Output of a DFT surrogate:

Calculations on monoclinic K₂Li₂BeCdO₄ [#8] with ML-DFT-r2SCAN yield an energy of cohesion of 3.97 eV per atom.
Calculations on monoclinic BaCuGaF₇ (barium copper gallium fluoride) [#14] with ML-DFT-r2SCAN yield an energy of cohesion of 4.51 eV per atom.
With ML-DFT-r2SCAN, we obtain for orthorhombic Ca₂Co₅C₄ (calcium cobalt carbide) [#69] an energy of cohesion of 5.28 eV per atom.
Calculations on orthorhombic intermetallic VCu₃Al₂ [#65] with ML-DFT-r2SCAN yield an energy of cohesion of 4.09 eV per atom.
Calculations on monoclinic Ac₇V₇PbO₂₉ (actinium vanadium lead oxide) [#9] with ML-DFT-r2SCAN yield an energy of cohesion of 6.47 eV per atom.
With ML-DFT-r2SCAN, we obtain for orthorhombic intermetallic Ti₆Ni₂Y [#71] an energy of cohesion of 4.77 eV per atom.
With ML-DFT-r2SCAN, we obtain for monoclinic Ti₁₂Mn₄Co₉NiAu [#10] an energy of cohesion of 4.76 eV per atom.
With ML-DFT-r2SCAN, we obtain for La3RuAg2 [C2/m] an energy of cohesion of 4.25 eV per atom.
With ML-DFT-r2SCAN, we obtain for Li3Cd2CuAs2S8 [C2] an energy of cohesion of 3.23 eV per atom.
Calculations on W2Cr3Ge [R-3m] with ML-DFT-r2SCAN yield an energy of cohesion of 4.85 eV per atom.
With ML-r²SCAN+rVV10, we obtain for triclinic C₂H₁₂ScN₁₀Se₆ [#2] an energy of cohesion of 3.94 eV per atom.
With ML-DFT-r2SCAN, we obtain for trigonal intermetallic TaTi₁₆Mo₇Pt₈ [#164] an energy of cohesion of 5.96 eV per atom.
With ML-DFT-r2SCAN, we obtain for BaCaSi [P-62m] an energy of cohesion of 3.38 eV per atom.
With ML-r²SCAN+rVV10, we obtain for Cs2RbLaCl6 [Fm-3m] an energy of cohesion of 3.97 eV per atom.
Calculations on tetragonal Ca₂GaAs (calcium gallium arsenide) [#141] with ML-r²SCAN+rVV10 yield an energy of cohesion of 3.58 eV per atom.
Calculations on Y4TiSi2O9F6 [Cmcm] with ML-r²SCAN+rVV10 yield an energy of cohesion of 6.72 eV per atom.